Surrogate-model predictions

ML-estimated hybrid DFT (HSE06) predicts that a nearest-neighbor S_O–K_i pair in sapphire (aluminum(III) oxide) has an association energy (neutral defects, energy released on pairing) of 0.35 eV.
estimated hybrid DFT (HSE06) predicts that a nearest-neighbor Sb_Ge–H_i pair in zinc-blende Si0.5Ge0.5 (ordered alloy) has an association energy ((Sb_Ge–H_i) (q = +2) formed from Sb_Ge (q = +1) + H_i (q = +1), energy released on pairing) of -0.34 eV.